Approximate values from a learned model for materials that may not exist:

monoclinic ReBa₂NaN₄ (P2₁/m, No. 11), Re self-interstitial (Reᵢ)
functional: ML-HSE06
remark: further charges may be stable
(+/0) CTL above the VBM: 2.04 eV

monoclinic AuGeAs (C2, No. 5), As-site S (S_As)
functional: ML-HSE06
remark: further charges may be stable
(+/0) CTL above the VBM: 0.43 eV

orthorhombic Ba₂Ge (Pnma, No. 62), H interstitial defect (Hᵢ)
functional: ML-r2SCAN with HSE06 band edges
remark: further charges may be stable
(+/0) CTL above the VBM: 0.27 eV

orthorhombic AgSrAsO₄ (Cmcm, No. 63), Sr-site Tb (Tb_Sr)
functional: ML-r2SCAN with HSE06 band edges
remark: further charges may be stable; 4f levels left out
(+/0) CTL above the VBM: 3.09 eV

Li7Ca3Si21As23 (P2/c), Li vacancy
functional: ML-DD-RSH-CAM
remark: further charges may be stable
(+/0) CTL above the VBM: 0.01 eV

tetragonal ordered PbZr₀.₅Ti₀.₅O₃ (P4mm, No. 99), Zr-site W (W_Zr)
functional: ML-HSE06
remark: further charges may be stable
(+/0) CTL above the VBM: 2.89 eV

Cu2CdGeSe2S2 (Fmm2), Cr on Cu's site
functional: ML-HSE06
remark: further charges may be stable
(+/0) CTL above the VBM: 0.83 eV

tetragonal ordered RaHf₀.₁₂₅Ti₀.₈₇₅O₃ (I4mm, No. 107), Ti-site Nb (Nb_Ti)
functional: ML-HSE06
remark: further charges may be stable
(+/0) CTL above the VBM: 3.27 eV